These calculated values have been blurred a little, so none is exact

formula; space group; case; theory; remark; result
4H-SiC; P63mc; N at a C site beside C on the Si site; approximate HSE06; -; binding energy (positive if they attract) (C_Si(0) + N_C(+1) + e⁻ → C_Si–N_C(0)) 1.47 eV
alpha-quartz SiO2; P3221; S-on-O substitution next to C substituting for Si; approximate HSE06; "C_Si–S_O can rearrange into a lower defect; the host may rearrange around C_Si–S_O(+2)"; binding energy (positive if they attract) (C_Si(+1) + S_O(+1) → C_Si–S_O(+2)) 1.95 eV
CuAu-type InGaAs2; -; first-neighbour pair formed by a vacancy left by a missing Ga atom and Sn on the In sublattice, an ordered alloy; approximate HSE06; Sn_In–v_Ga can rearrange into a lower defect; location of ε(-1/-2) above the valence band edge 0.31 eV
bixbyite In2O3; -; Ga on In's site next to Sn on In's site; approximate HSE06; -; binding energy, neutral complex from neutral partners -0.8 eV